Neural-network predictions for materials that may not exist (not simulated directly).

With ML-r2SCAN+rVV10, we obtain for NiGa$_{2}$GeN$_{4}$ (C2, monoclinic) (temperature: 300) a directionally averaged lattice thermal conductivity κ$_{l}$ at 300 K for a monoisotopic composition (Peierls–Boltzmann equation, r2SCAN) of 67 W m-1 K-1.